Task: estimate the ML-r²SCAN result for Sn4Co5Ni [C2/m].
Answer: shear modulus 63 GPa

Task: estimate the ML-r2SCAN+rVV10 result for amorphous Ge35Sb27S38 (remark: a learned potential made the glass).
Answer: density 4.44 g/cm³

Task: estimate the ML-r2SCAN+U and HSE06 result for Cd3Fe4(PSe4)6 [P-1].
Answer: static dielectric constant 9.8

Q: What does ML-r²SCAN give for NaCu2F8 [P-1]?
A: The electron effective mass is 4.7 electron masses.

Q: What does an ML model of a learned potential give for non-crystalline Ge0.23As0.05Se0.72?
A: The density is 3.93 g/cm³.

Task: estimate the ML-r²SCAN result for Sr7Mg18Zn13Au2 [P4_2/mnm].
Answer: shear modulus 21.1 GPa

Q: What does ML-r²SCAN give for In3NbO7 [P-1]?
A: The bulk modulus is 168 GPa.

Task: estimate the ML-r²SCAN result for Sr2Co6O11 [Pnnm].
Answer: shear modulus 80 GPa

Task: estimate the ML-r2SCAN on a learned potential's paths result for interstitial aluminum diffusion in CaAl2Ge2 [P-3m1] (path: the easiest).
Answer: migration barrier 0.76 eV

Q: What does ML-r²SCAN give for the (10-1) face of Li2SeW2O8 [C2/c]?
A: The surface energy is 0.31 J/m².

Task: estimate the ML-r2SCAN+rVV10 result for a-La0.85P0.15 (remark: a learned potential made the glass).
Answer: density 5.93 g/cm³

Q: What does ML-r2SCAN+U give for the (110) face of K4PaU3O12 [Im-3m]?
A: The surface energy is 1.00 J/m².

Q: What does ML-r²SCAN give for CuGa2O(SeO3)3 [Pmna]?
A: The formation energy is -1.15 eV per atom.

Task: estimate the ML-r2SCAN with HSE06's shift result for non-crystalline Ti0.44Ta0.4Si0.16O2.2 (remark: a learned potential made the glass; this method failed a lab check).
Answer: estimated Tauc gap 4.32 eV

Q: What does ML-r2SCAN with HSE06 band edges give for an Y_i center in Y3IrO6 [R-3] (remark: further charges may be stable)?
A: The transition level above valence band (0/-1) is 1.49 eV.

Task: estimate the ML-r2SCAN with HSE06 band edges result for CuGa2 on SiGe(001) (remark: this method failed a lab check).
Answer: electron barrier 0.79 eV

Q: What does ML-PBEsol give for PdHfTi2S6 [R-3]?
A: The shear modulus is 34.7 GPa.

Q: What does ML-r2SCAN with HSE06 band edges give for N on O's site in Na3SbO3 [I-43m] (remark: further charges may be stable)?
A: The transition level above valence band (0/-1) is 2.03 eV.

Q: What does ML-r²SCAN give for Cu9Ga2Ge [P4/mmm]?
A: The estimated band gap is 0.00 eV.

Q: What does ML-r²SCAN give for nickel containing dissolved calcium at 600 kelvin?
A: The free energy of segregation to grain boundaries is -1.62 eV.

Q: What does ML-r²SCAN give for Ni2Hf3Ge [P2/c]?
A: The shear modulus is 54 GPa.

Q: What does ML-r2SCAN+rVV10 give for the (001) surface of YHfSn [I4/mmm]?
A: The surface energy is 0.88 J/m².

Task: estimate the ML-r2SCAN+D4 result for Mn2TiTe6 [P-31m].
Answer: formation energy -0.51 eV per atom

Q: What does ML-r²SCAN give for the (201) face of Y3CeN4 [Cmmm]?
A: The surface energy is 1.03 J/m².

Task: estimate the ML-r2SCAN+rVV10 with HSE06 band edges result for a CuSe2(010) contact to Ba3P2O8(0001) (remark: this method failed a lab check).
Answer: electron barrier 5.57 eV

Task: estimate the ML-HSE06 + spin-orbit coupling result for the In0.125Ga0.875As0.0625P0.9375/ZnS1−xTex (x = 0.5625) heterojunction, pseudomorphic on Al0.5Ga0.5P(001) (remark: this method failed a lab check).
Answer: electron barrier from the first layer into the second -0.02 eV

Q: What does ML-r²SCAN give for a V_Mn⁰ center in MnGa12 [Im-3] (μ_Mn at the Mn-rich limit)?
A: The formation energy is 1.66 eV.

Task: estimate the ML-r2SCAN with HSE06 band edges result for a H_i center in barium carbonate [Pmmn] (at the chemical potential limit most favorable to the defect) (remark: further charges may be stable).
Answer: formation energy with Fermi level in mid gap 1.92 eV

Q: What does ML-PBEsol+U give for Mg10Ni3O16 [C2/m]?
A: The electronic permittivity is 5.34.

Q: What does ML-r2SCAN and r2SCAN+rVV10 give for zinc metavanadate [Ccce]?
A: The electronic permittivity is 5.02.

Task: estimate the ML-r²SCAN result for Hf2Si3 [P-3m1].
Answer: bulk modulus 136 GPa

Q: What does ML-r2SCAN+rVV10 give for non-crystalline silicon-boron-carbon-hydrogen (23 at.% Si, 7 at.% B, 67 at.% C and 3 at.% H, mass density 2.002 g cm⁻³) (remark: a learned potential made the glass)?
A: The formation energy is 0.51 eV/atom.